Task: estimate the ML-r2SCAN+rVV10 result for Ra₂HfSe₂S₂ (I4/mmm, no. 139).
Answer: incompressibility 58 GPa

Task: estimate the ML-DFT-r2SCAN result for Pb3CaS4 (P4/mmm).
Answer: incompressibility 58 GPa

Task: estimate the ML-r2SCAN+rVV10 result for Ba2Li2SbP (P-6m2).
Answer: incompressibility 36 GPa

Task: estimate the ML-DFT-r2SCAN result for PaRh2Ni (Fm-3m).
Answer: incompressibility 190 GPa

Task: estimate the ML-r2SCAN+rVV10 result for La3LiGeTe7 (P63).
Answer: incompressibility 42 GPa

Q: What does ML-DFT-r2SCAN give for Cu₂C (Pnnm, no. 58)?
A: The incompressibility is 163 GPa.

Task: estimate the ML-DFT-r2SCAN result for Hf₄W₅ (I4/mmm, no. 139).
Answer: incompressibility 189 GPa

Q: What does ML-DFT-r2SCAN give for BaPdIn₄ (Cmcm, no. 63)?
A: The incompressibility is 51 GPa.